Machine-learning estimates for materials that may not exist (not simulated directly):

Calculations on LaO₁₂Sc₄Y₃ (space group Pm, monoclinic) with ML-HSE yield an index of refraction of 2.03.
Calculations on Ag₂F₁₈H₂Sr₅ (space group Fddd, orthorhombic) with ML-HSE yield an index of refraction of 1.538.
With ML-r²SCAN, we obtain for CsKLu₂O₁₆W₄ (space group Fmmm, orthorhombic) an index of refraction of 1.93.
Calculations on LiMnF3 (space group Pnma) with ML-r2SCAN+U and HSE06 yield an index of refraction of 1.474.